Estimates, from a fitted model

# ML-estimated Debye temperature θ_D [kelvins]; ML-estimated melting point [K]; ML-estimated formation energy [eV/at.]; ML-estimated volume per atom [Å³]
MgOPY 490 2168 -2.41 17.1
AsCuTa 286 1600 -0.34 14.9
Mg2Pb2Er 196 1104 -0.36 26
Nb4Ni2Si 400 1985 -0.41 15.1
P4/mmm VCrO6 367 781 -1.82 14.1
B3Ca3HfSi18Sm 490 1452 -0.29 16.8
Sr2SnSb2 211 1333 -0.87 33
YSbCd 245 1561 -0.75 26